Surrogate-model predictions

LaTe(100) on Hf$_{3}$Te$_{2}$(001) was studied in surrogate r2SCAN+rVV10, where its work of separation equals 0.6 J/m².

Within surrogate r2SCAN+rVV10, BP(110) on SnF$_{3}$(110) is found to have a work of separation of 1.4 J/m².

Within surrogate r2SCAN+rVV10, YH$_{2}$(111) on Cu$_{3}$VS$_{4}$(110) (remark: this method failed a lab check: work of separation) is found to have a work of separation of 1.1 J/m².

Within surrogate r2SCAN+rVV10, AgAlSe$_{2}$(101) on ZnRh$_{2}$O$_{4}$(100) is found to have a work of separation of 1.8 J/m².

Within surrogate r2SCAN+rVV10, P63/mmc La(0001) on Cmcm HfGe2(001) is found to have a work of separation of 2.5 J/m².

TaB(111) on AgCoO$_{2}$(0001) was studied in surrogate r2SCAN+rVV10 (remark: this method failed a lab check: work of separation), where its work of separation equals 2.6 J/m².

Within surrogate r2SCAN+rVV10, Ta$_{2}$O$_{5}$(100) on CsICl$_{2}$(01-12) is found to have a work of separation of 0.3 J/m².

Within surrogate r2SCAN+rVV10, Al(100) on Fe$_{4}$N(110) is found to have a work of separation of 3.8 J/m².

Li$_{2}$Te(110) on Bi$_{2}$In$_{4}$S$_{9}$(001) was studied in surrogate r2SCAN+rVV10, where its work of separation equals 0.5 J/m².

Within surrogate r2SCAN+rVV10, Bi(01-15) on SmSI(0001) (remark: this method failed a lab check: work of separation) is found to have a work of separation of 0.2 J/m².

Hf(0001) on WSi2(001) (molybdenum disilicide structure) was studied in surrogate r2SCAN+rVV10 (remark: this method has passed no lab check, and failed one on pairs that react), where its work of separation equals 4.3 J/m².

Within surrogate r2SCAN+rVV10, I4/mmm Ba2SnO4(001) on F-43m CdTe(100) is found to have a work of separation of 0.5 J/m².

Bi$_{2}$TeO$_{6}$(010) on Sb$_{2}$S$_{3}$(100) was studied in surrogate r2SCAN+rVV10, where its work of separation equals 0.4 J/m².

Within surrogate r2SCAN+rVV10, F-43m AlAs(110) on I-4 ZnIn2Se4(100) is found to have a work of separation of 0.6 J/m².

Within surrogate r2SCAN+rVV10, Hf$_{3}$Al$_{3}$C$_{5}$(0001) on V$_{3}$Ge(111) is found to have a work of separation of 3.9 J/m².

RbN$_{3}$(001) on BaF$_{2}$(110) was studied in surrogate r2SCAN+rVV10, where its work of separation equals 0.5 J/m².

Within surrogate r2SCAN+rVV10, PrHg(110) on Pd$_{3}$S(110) is found to have a work of separation of 3.2 J/m².

Within surrogate r2SCAN+rVV10, Ir$_{2}$P(100) on ZnGeP$_{2}$(100) (remark: this method failed a lab check: work of separation) is found to have a work of separation of 3.7 J/m².

Na(110) on SrMoO3(110) (cubic perovskite structure) was studied in surrogate r2SCAN+rVV10 (remark: this method has passed no lab check, and failed one on pairs that react), where its work of separation equals 0.8 J/m².

Within surrogate r2SCAN+rVV10, NbTe$_{2}$(10-1) on Fe(110) is found to have a work of separation of 1.8 J/m².

I4/mmm Bi2O2Se(103) on Fm-3m PbS(110) was studied in surrogate r2SCAN+rVV10, where its work of separation equals 0.6 J/m².

Within surrogate r2SCAN+rVV10, TiB$_{2}$(10-11) on Au(100) is found to have a work of separation of 2.9 J/m².

Within surrogate r2SCAN+rVV10, I4/mcm Zr2Si(001) on I4/mmm HfH2(112) is found to have a work of separation of 2.8 J/m².

Within surrogate r2SCAN+rVV10, Fm-3m ZrO2(111) on I4/mmm Bi2O2Se(112) is found to have a work of separation of 0.5 J/m².